Values estimated by a neural network:

Compound; Functional; Remark; CBO (barrier for electrons) [eV]
P0.8Tm0.2O2.3–GaN interface; ML-r2SCAN with hybrid band edges; "a learned potential made the glass; this method failed a lab check; 4f levels left out"; 4.6
amorphous P0.8Ga0.2O2.3 on 4H-SiC; ML-r2SCAN with hybrid band edges; "a learned potential made the glass; this method failed a lab check"; 3.9
Si0.8Al0.2O1.9–InGaSb2 interface; ML-r2SCAN with hybrid band edges; "a learned potential made the glass; this method failed a lab check"; 4.5
amorphous Ta0.8Al0.2O1.5 on InGaAs2; ML-r2SCAN with hybrid band edges; "a learned potential made the glass; this method failed a lab check"; 2.1
amorphous Nb0.9Ta0.1O2.5 on Ge; ML-r2SCAN with hybrid band edges; "a learned potential made the glass; this method failed a lab check"; 1.0
B0.8Hf0.2O1.37N0.15–Ge interface; ML-r2SCAN with hybrid band edges; "a learned potential made the glass; this method failed a lab check"; 3.9
Nb2Si2O9–WS2 monolayer interface; ML-r2SCAN with hybrid band edges; "a learned potential made the glass; this method failed a lab check"; 0.4
Sn0.9Pr0.1O1.95–Si interface; ML-r2SCAN with hybrid band edges, after melting in r2SCAN; "this method failed a lab check; 4f levels left out"; -1.2
amorphous Mg0.9Si0.1O1.13Y0.28 on monolayer MoTe2; ML-r2SCAN with hybrid band edges; "a learned potential made the glass; this method failed a lab check"; 2.6
Y0.7Hf0.3ON0.43–Si3Ge interface; ML-r2SCAN with hybrid band edges; "a learned potential made the glass; this method failed a lab check"; 1.4
Si0.8B0.2O1.38N0.35–GaN interface; ML-r2SCAN with hybrid band edges; "a learned potential made the glass; this method failed a lab check"; 3.8
Ta0.8La0.2O2.3–WSe2 monolayer interface; ML-r2SCAN with hybrid band edges; "a learned potential made the glass; this method failed a lab check"; 0.7